# Machine-learning estimates for possibly hypothetical materials (not simulated directly)

MgGeO₃ [Pm3̄m], neutral point defect v_O, at the O-rich extreme; ML-r²SCAN; formation energy: 3.56 eV